Y$_{5}$La$_{2}$O$_{12}$ (Pmn2$_{1}$) / ML-HSE06 / clamped-ion dielectric permittivity ε(∞) 4.18
Ni$_{5}$Mn$_{2}$O$_{8}$ (P$\bar{4}$m2) / ML-r2SCAN+U and HSE06 / clamped-ion dielectric permittivity ε(∞) 5.17
AuInHfO$_{5}$ (R32) / ML-r2SCAN / ε$_{elec}$ from r2SCAN 5.14
Cu$_{2}$CdSiS$_{4}$ (P2$_{1}$/m) / ML-r2SCAN / ε$_{elec}$ from r2SCAN 6.65
Mn$_{2}$TiO$_{6}$ (C2/m) / ML-HSE06 / clamped-ion dielectric permittivity ε(∞) 6.61
calcium orthoarsenate (P2$_{1}$/c) / ML-r2SCAN / clamped-ion dielectric permittivity ε(∞) 2.91
Sr$_{4}$U$_{3}$Ga$_{4}$SiO$_{20}$ (C2/c) / ML-HSE06, on the structure from r2SCAN+U / clamped-ion dielectric permittivity ε(∞) 3.63
BiDySe$_{3}$ (P2/c) / ML-r2SCAN and r2SCAN+rVV10 / clamped-ion dielectric permittivity ε(∞) 9.6
GdMg3Be(BF4)7F4 (P-1) / ML-r2SCAN / ε$_{elec}$ from r2SCAN 1.89
Hf$_{2}$NbGa$_{5}$O$_{13}$ (Pnma) / ML-r2SCAN / ε$_{elec}$ from r2SCAN 4.71
Rb$_{3}$ZrS$_{3}$ (C2/m) / ML-HSE06 / clamped-ion dielectric permittivity ε(∞) 3.98
GdNb3O6 (P6322) / ML-r2SCAN / clamped-ion dielectric permittivity ε(∞) 8.7
Sr$_{3}$CdIrO$_{6}$ (Pmm2) / ML-HSE06 / clamped-ion dielectric permittivity ε(∞) 4.47
Ca2AgInO4 (P4/mmm) / ML-HSE06 / clamped-ion dielectric permittivity ε(∞) 3.98
Ca$_{2}$TaSn$_{3}$N$_{7}$ (Cmc2$_{1}$) / ML-r2SCAN / ε$_{elec}$ from r2SCAN 6.27
Mg2TaMn6O13 (P1) / ML-PBEsol+U / clamped-ion dielectric permittivity ε(∞) 5.87